At the ML-HSE06 level, YSbTeSe2 (R3m) shows an estimated band gap of 1.24 eV.
At the ML-HSE06 level, Zn4HfSi3O12 (I41/a) shows an estimated band gap of 5.29 eV.